Machine-learning estimates, not calculations

At the ML-estimated HSE06 level, C on F's site next to interstitial C in CaF2 [Fm-3m] shows a binding energy (positive if they attract) (C_F(+1) + C_i(+1) → C_F–C_i(+2)) of 3.66 eV.
At the ML-estimated HSE06 level, an extra, interstitial Cu atom beside Be replacing an In atom in bixbyite In2O3 shows an association energy for Be_In(0) + Cu_i(+2) → Be_In–Cu_i(+2) of 1.68 eV.
According to estimated HSE06, N_i with charge +3 in HfO2 [Pca21] (polar orthorhombic) has a migration energy of 0.95 eV.
According to ML-predicted HSE06, Ca replacing a B atom paired with a Sr atom occupying a B site in bulk hexagonal BN (remark: shallow levels aren't counted) has a transition level above valence band (+1/0) of 1.55 eV.
According to ML-estimated HSE06, the 1NN complex of substitutional As on the N site with the V_Al defect in wurtzite AlN has a pair binding energy (As_N(0) + v_Al(0) → As_N–v_Al(0)) of 4.35 eV.
At the ML-r2SCAN level, Mg substituting Zr and migrating via a Zr vacancy, q = -6 in ZrO2 (tetragonal) shows a migration barrier of 2.44 eV.
At the ML-estimated r2SCAN level, K on the Ga site paired with a Ga vacancy in charge state -5 in GaN (wurtzite) shows a kinetic barrier to long-range diffusion of 2.51 eV.
At the estimated HSE06 level, interstitial H next to interstitial O in zinc-blende GaAs [F-43m] shows a binding energy (positive if they attract) (H_i(-1) + O_i(0) → H_i–O_i(-1)) of 0.28 eV.
At the ML-estimated r2SCAN level, the P interstitial in charge state +1 in HfSiO4 [I41/amd] (zircon-type) shows a migration barrier of 1.19 eV.
At the ML-predicted HSE06 level, the Fe_Al-Cu_i complex in α-Al2O3 shows a binding energy evaluated at the conduction band's bottom of 0.65 eV.
According to ML-predicted HSE06, the Ta_Cu-Ta_Cu complex in cuprite Cu2O (remark: shallow levels aren't counted) has a (+4/+3) level measured from the valence band maximum of 0.2 eV.
At the estimated HSE06 level, a F_O substitution next to interstitial copper in quartz (SiO2) [P3221] shows a binding energy for E_F pinned at the conduction band's bottom of 0.07 eV.
At the surrogate r2SCAN level, mobile interstitial W in charge state +3 in ZnTe (zinc-blende) shows a kinetic barrier to long-range diffusion of 1.5 eV.
According to ML-predicted HSE06, the nearest-neighbour configuration of the N interstitial and Be occupying one Zr site in HfZrO4 [Pc] (an ordered alloy) has a binding energy (attraction positive) for Be_Zr(-1) + N_i(+2) → Be_Zr–N_i(+1) of 3.11 eV.
According to surrogate r2SCAN, vacancy-mediated W_Cd (V_Cd partner), q = -1 in CdTe (zinc-blende) has a migration barrier of 1.72 eV.
At the ML-HSE06 level, Be in place of one C atom next to substitutional Cl on the Si sublattice in 4H-SiC shows a reaction energy gain for Be_C(-1) + Cl_Si(+2) → Be_C–Cl_Si(+1) of 4.26 eV.